ML-DFT-r2SCAN predicts that orthorhombic Mg6O [Cmmm] has an imaginary part of the dielectric constant due to interband transitions at 1.5 eV of 26.7.